Throughout this document, values are a machine-learned model's estimates of what the named functional would produce, not calculations or measurements. Some random noise has been added.

Our surrogate HSE06 estimate of the neutral complex binding energy for SiGe (F-43m) containing a single O atom replacing Si and the Ag_i defect as nearest neighbours is 1.71 eV.
With surrogate HSE06, the pair binding strength (energy by which the neutral pair lies below its separate neutral constituents) for a complex of the Ni interstitial and substitutional Cu on the Si site at nearest-neighbour separation in Si (Fd-3m) is 1.67 eV.
As for the defect in Si made by adding an extra Zn atom between lattice sites to a vacancy decorated with two Ga on adjacent substitutional sites, the interstitial trapping energy (energy before capture minus energy after, neutral charge states throughout) with surrogate HSE06 comes out at about 3.70 eV.
The table lists the surrogate HSE06 association energy (energy released on pairing, with all species neutral) for one Pt atom in an interstitial position in the first coordination shell of a single Na interstitial in SiO2 (P3221) as about 1.7 eV.
Checked the surrogate HSE06 pair binding energy for a single Zr interstitial as a nearest neighbour of the Pd_i defect in germanium (remark: all defects neutral) and got about 0.9 eV.
